Output of a DFT surrogate for materials that may not exist (not simulated directly):

crystal  functional  density [g/cc]
amorphous Si72Ti28 oxide  an ML model of a learned potential  2.49